# Approximate values from a learned model (not first-principles results)

ML-r2SCAN+rVV10 gives a (111)-oriented surface of Cs₃TaSe₄ [Pnma] (from the bulk band edges) an IP of 4.43 eV. ML-r²SCAN gives the (10-1) surface of CuZr2O2(TaO4)2 [P21/c] (from the bulk band edges) an IP of 6.46 eV. ML-HSE06 gives the (21-30) surface of ScN [P63mc] (from the bulk band edges) an IP of 4.15 eV. ML-r²SCAN predicts that a (001)-oriented surface of CaThV₂O₈ [I4̄m2] (from the bulk band edges) has an IP of 7.73 eV. ML-HSE06 gives a (100)-oriented surface of Ba₂ZnGe₂OS₆ [P4̄2₁m] (from the bulk band edges) an IP of 7.08 eV. ML-r2SCAN+rVV10 predicts that the (010) surface of CuInTeS [Cc] (from the bulk band edges) has an IP of 4.96 eV. ML-HSE06 gives the (-221) surface of Mn2As2O7 [P-1] (from the bulk band edges) an IP of 7.26 eV. ML-HSE06 gives a (110)-oriented surface of BaCdF₄ [Cmc2₁] (from the bulk band edges) an IP of 7.99 eV.